Surrogate-model predictions

With ML-estimated r2SCAN+rVV10, we obtain for cubic Hg₃S₂Cl₂(100) on tetragonal Ba₃In₂O₆(001) a separation work of 0.79 J m⁻².